Surrogate-model predictions

According to ML-predicted HSE06, Re on the Si site next to an O interstitial in beta-Si3N4 has a fixed-charge binding energy for Re_Si(+1) + O_i(-2) → Re_Si–O_i(-1) of 2.35 eV.
According to ML-HSE06, C at a site normally held by O with C at a site normally held by In as its nearest neighbour in bixbyite In2O3 has a binding energy (positive if they attract) (C_In(+1) + C_O(+4) → C_In–C_O(+5)) of 1.97 eV.
At the ML-estimated HSE06 level, Pt on Ge's site next to interstitial N in SiGe, ordered as zinc blende (the real alloy is random) shows a fixed-charge binding energy for Pt_Ge(0) + N_i(-1) → Pt_Ge–N_i(-1) of 1.07 eV.
According to ML-estimated HSE06, one O atom in an interstitial position directly beside substitutional Na on the Zr site in Hf0.5Zr0.5O2 in hafnia's polar orthorhombic form, with Hf and Zr in alternate (001) planes has a defect-pair binding energy for Na_Zr(-3) + O_i(-2) → Na_Zr–O_i(-5) of -0.12 eV.
According to ML-estimated HSE06, Mn on the Al site next to O substituting for N in wurtzite AlN (space group P63mc) has a binding energy (positive if they attract) (Fermi level at the valence band's top) of -1.17 eV.
At the ML-estimated HSE06 level, Fe in place of one Si atom beside B at a C site in 4H-SiC (remark: shallow levels aren't counted) shows a ε(-1/-2) above the valence band maximum of 2.58 eV.
At the surrogate r2SCAN level, interstitial N in the 0 charge state in SiO2 (space group P3221) (α-quartz) shows a migration barrier of 1.34 eV.
At the estimated HSE06 level, the 1NN complex of an interstitial Co atom with an interstitial Li atom in silicon shows a complex binding energy with E_F at mid-gap of -0.28 eV.
According to ML-predicted HSE06, the nearest-neighbour configuration of a single Na atom replacing In and one Ga atom in place of a host Zn atom in InGaZnO4 (space group P2/m) (an ordered alloy) (remark: shallow levels aren't counted) has a location of ε(+1/0) above the valence band edge of 0.26 eV.
According to estimated HSE06, gallium substituting for molybdenum next to nitrogen at a sulfur site in 2H-MoS2 (space group P63/mmc) (remark: shallow levels aren't counted) has a ε(-1/-2) above the valence band maximum of 0.66 eV.
According to surrogate HSE06, Nb occupying one Al site in the first coordination shell of one F atom in place of a host O atom in theta-Al2O3 has a pair binding energy for a Fermi level at mid-gap of -0.51 eV.
At the ML-r2SCAN level, Re migration by the interstitial mechanism in Ge (space group Fd-3m) (diamond-cubic, charge 0) shows a diffusion barrier of 0.99 eV.
At the ML-HSE06 level, Ag replacing a Hf atom paired with interstitial Li in monoclinic HfO2 (space group P21/c) (remark: shallow levels aren't counted) shows a +1/0 level relative to the VBM of 0.54 eV.
According to ML-estimated HSE06, Co migration by the interstitial mechanism in BN (space group P63/mmc) (hexagonal, charge 0) has a migration barrier of 0.14 eV.
According to ML-HSE06, W on In's site next to interstitial Li in zinc-blende InP (remark: shallow levels aren't counted) has a +2/+1 charge-state transition energy above the VBM of 0.95 eV.
According to ML-HSE06, interstitial hydrogen paired with an extra, interstitial manganese atom in zinc-blende ZnSe has a binding energy of the neutral pair of 2.03 eV.
According to ML-HSE06, the C_Ga-Ga_i complex in wurtzite GaN (space group P63mc) (remark: shallow levels aren't counted) has a charge transition level (+1/0) below the conduction band minimum of 0.32 eV.
At the surrogate r2SCAN level, vacancy-assisted Ge on C sites (with V_C) in TaC (space group Fm-3m) (rock-salt) shows a migration barrier of 4.41 eV.
At the ML-predicted HSE06 level, Cu in place of one La atom beside As replacing an Al atom in rhombohedral LaAlO3 shows a binding energy (positive if they attract) (As_Al(-2) + Cu_La(-2) → As_Al–Cu_La(-4)) of 0.05 eV.
At the surrogate r2SCAN level, diffusing He interstitials in charge state 0 in zinc-blende ZnTe shows a migration barrier of 0.62 eV.
At the ML-predicted HSE06 level, Ga at a site normally held by W immediately neighbouring substitutional Hf on the W site in bulk 2H-WSe2 (remark: shallow levels aren't counted) shows a ε(-2/-3) − E_V of 1.07 eV.
At the ML-predicted HSE06 level, one Sn atom in place of a host C atom immediately neighbouring Br on the C sublattice in diamond (C) shows a pair binding energy for a Fermi level at the valence band's top of -0.81 eV.
According to estimated HSE06, Nb on the Zr site paired with Y replacing a Si atom in zircon, ZrSiO4 has a binding energy (positive if they attract) (Fermi level at the valence band's top) of 0.02 eV.
At the ML-estimated HSE06 level, substitutional P on the O site and the Ca-on-Zr substitution on neighbouring sites in monoclinic ZrO2 (space group P21/c) shows a pair binding energy (Ca_Zr(-2) + P_O(-1) → Ca_Zr–P_O(-3)) of -0.4 eV.
According to surrogate HSE06, S substituting for O next to Zr at a Be site in wurtzite BeO (space group P63mc) has a neutral binding energy of 1.06 eV.
According to surrogate r2SCAN, Fe hopping via vacancies in Co (space group P63/mmc) (hcp, on Co's site, paired with a vacancy of Co) has a migration barrier of 0.73 eV.
According to ML-predicted HSE06, the Li_Ga-K_i complex in zinc-blende GaAs has a binding energy (positive if they attract) (between neutral defects) of 1.92 eV.
According to ML-estimated HSE06, one Nb atom in place of a host Sn atom directly beside Ge at a site normally held by Sn in rutile SnO2 (space group P42/mnm) (remark: shallow levels aren't counted) has a +2/+1 thermodynamic level (from VBM) of 0.06 eV.
At the estimated HSE06 level, the 1NN complex of Al at a site normally held by Mg with one Hf atom in place of a host Mg atom in rock-salt MgO shows a neutral-state association energy of 0.39 eV.
At the ML-predicted HSE level, C on La's site next to interstitial vanadium (V, which isn't a vacancy) in hexagonal La2O3 (space group P-3m1) shows a binding energy for (C_{La}–vanadium_{i})′′′ from C_{La}′′′ + vanadium_{i}^{×} (energy released on pairing) of 3.39 eV.
At the ML-estimated HSE06 level, La substituting for Ca adjacent to one Br atom in place of a host F atom in fluorite CaF2 (remark: shallow levels aren't counted) shows an energy of the +2/+1 transition above the valence band top of 1.64 eV.
According to surrogate HSE06, a nearest-neighbor pair of Mg in place of one Ga atom and Br replacing a P atom in cubic GaP has a binding energy (Fermi level at mid-gap) of 1.15 eV.